# Predictions of a model fitted to DFT for possibly hypothetical materials

formula; space group; system; theory; remark; result
Hf2Zr2VSe4Br4; Cmc21; -; ML-DFT (r2SCAN); -; intrinsic resistivity at 300 K 120 μΩ·cm
GaAs–Ti0.8Zn0.2O1.8 interface; -; -; ML-r²SCAN with hybrid band edges; "a learned potential made the glass; this method failed a lab check"; conduction band offset (Ti0.8Zn0.2O1.8 relative to GaAs) 0.76 eV
Fm-3m NaH(100) on Fm-3m PbSe(110); -; -; ML-r²SCAN+rVV10 with HSE06 band edges; -; hole barrier from NaH into PbSe -1.49 eV
ordered In0.125Al0.875N; Cm; Y(Al); ML-r²SCAN with HSE06 band edges; further charges may be stable; (0/-) CTL above the VBM 4.94 eV
Sc2GeTe; R-3m; -; ML-r²SCAN+rVV10; -; intraband plasma frequency 2.26 eV
Sc4As3; R-3m; -; ML-r²SCAN+D4; -; predicted E_gap 0.00 eV
Ca6Ti3Zn5Ga6; Pm-3m; -; ML-DFT (r2SCAN); -; predicted E_gap 0.00 eV
Y2Zn12Bi3Sb3; P4/n; -; ML-DFT (r2SCAN); -; formation energy -0.21 eV atom⁻¹
C6H4BF3P2Se; P-1; -; ML-r²SCAN+rVV10; -; electron effective mass 2.68 m_0
CoAl2Se4; P21/m; Al(Co); ML-r²SCAN+rVV10 with HSE06 band edges; further charges may be stable; (0/-) CTL above the VBM 1.97 eV
CoHC5O4; C2/m; H(i), in the growth that favours it most; ML-r²SCAN with HSE06 band edges; further charges may be stable; defect formation energy E^f for a mid-gap Fermi level 1.41 eV
CaSrCdAs2; Cmc21; -; ML-r²SCAN+rVV10; -; predicted E_gap 1.13 eV
YVO4; Cmcm; Mg(Y); ML-hybrid DFT (HSE06); further charges may be stable; (+/0) CTL above the VBM 0.83 eV
Ag2ZnBr4; Fd-3m; -; ML-r²SCAN+rVV10; -; bulk modulus 41.4 GPa
Pa2AgCN; P63/mmc; -; ML-DFT (r2SCAN); -; bulk modulus 154 GPa
TaV/Al2O3; -; -; ML-DFT (r2SCAN); a learned potential made the glass; ideal work of separation with unrelaxed surfaces 3.13 J m⁻²